compound; symmetry; system; theory; remark; IP [eV]
PbHfS3; R3c, rhombohedral; (01-12) facet; ML-r2SCAN+rVV10; -; 5.80
La2SiO5; P21/c; (011) surface; ML-r2SCAN meta-GGA; -; 5.95
Li4NiSi2O7; Cc, monoclinic; (010) facet; ML-r2SCAN+U+rVV10; -; 5.39
Fe7AlO12; R-3, rhombohedral; (0001) facet; ML-r2SCAN meta-GGA; -; 5.20
ordered Cd0.8Zn0.2S; I-4, tetragonal; (120) facet; ML-r2SCAN meta-GGA; -; 6.24
DyMoO4F; P21/c, monoclinic; (10-2) facet; ML-r2SCAN meta-GGA; 4f levels left out; 8.09
SbAs2NO8; Pnna, orthorhombic; (010) facet; ML-r2SCAN meta-GGA; -; 8.59
CaGe2O5; Pmmn, orthorhombic; (001) facet; ML-r2SCAN meta-GGA; -; 5.55
Cu2Cd2O5; Fdd2, orthorhombic; (311) facet; ML-r2SCAN meta-GGA; -; 5.81
Sr2Zr2TiO8; Cm, monoclinic; (010) facet; ML-r2SCAN meta-GGA; -; 5.39
MgIn2Se4; P-1; (100) surface; ML-r2SCAN meta-GGA; -; 6.25
RbAuSe3; C2/c, monoclinic; (10-1) facet; ML-r2SCAN+rVV10; -; 4.94